Surrogate-model predictions

According to surrogate r2SCAN+rVV10, P63/mmc Zr3Al3C5(0001)/P63/mcm Ta5N6(0001) has a work of separation of 2.8 J/m². According to surrogate r2SCAN+rVV10, Cmcm CaPtO3(110)/Fd-3m Gd2Ti2O7(110) has a work of separation of 1.39 J/m².